Ir₄FeOS₆ (Cm, no. 8), for T = 300 K | ML-DFT (r2SCAN) | isotopically pure lattice thermal conductivity: 9.6 W/m-K
delafossite-type PtCoO₂(011̄2) covered by CuAu(101) | ML-r2SCAN+rVV10 (remark: this method failed a lab check) | W_sep: 1.87 J/m2
film of RuO₂(100) on Zr₃N₄(100) | ML-r2SCAN+rVV10 (remark: this method failed a lab check) | W_sep: 2.19 J/m2
GaAlTiO5 (Pnma), C on O's site, in the growth that favours it most | ML-r2SCAN with HSE06 band edges (remark: further charges may be stable) | formation energy with the Fermi level at midgap: 3.73 eV
CsRb3Br4 (Cmmm) | ML-r2SCAN+rVV10 | mh*: 3.01 m0
SrMgMn(VO₄)₂ (P1̄, no. 2) | ML-hybrid DFT (HSE06) | optical dielectric constant: 3.73
amorphous Pr0.6Tm0.4O1.5 on GaN | ML-r2SCAN with hybrid band edges (remark: a learned potential made the glass; this method failed a lab check; 4f levels left out) | conduction-band edge of Pr₀.₆Tm₀.₄O₁.₅ above that of GaN: 1.46 eV
CdZnTe₂(001)/HfAl₃ interface | ML-r2SCAN with HSE06 band edges (remark: this method failed a lab check) | electron barrier height: 0.59 eV
amorphous Zr35Ni31La17Si17 oxide | ML-r2SCAN+rVV10 (remark: a learned potential made the glass) | ΔEf: -3.15 eV per atom
amorphous W91N9 oxynitride with 5% N | ML-r2SCAN+rVV10 (remark: a learned potential made the glass) | ΔEf: -2.14 eV per atom
Zr₅Mn(130) (Cmcm, no. 63) | ML-DFT (r2SCAN) | workfunction: 3.54 eV
HfRu(111) on a Sb₂S₃(100) substrate | ML-r2SCAN+rVV10 with HSE06 band edges (remark: this method failed a lab check) | electron barrier height: 0.75 eV
interface between crystalline Mo₃Sc and a-Al₂O₃, interfacial oxygen 2 nm⁻² | ML-DFT (r2SCAN) (remark: a learned potential made the glass) | unrelaxed Wad: 3.07 J/m2
amorphous Mn₂₀As₁₇Sb₁₀Te₃₉S₁₄ | ML-hybrid DFT (HSE06) (remark: a learned potential made the glass) | predicted E_gap (excl. tail states): 1.68 eV
GaNOF₄ (P2₁, no. 4) | ML-r2SCAN+rVV10 | predicted bandgap energy: 3.27 eV
YCo₂B₂(103) (Fddd, no. 70) | ML-RPBE | ΔE_ads(CO) at the RPBE level: -1.96 eV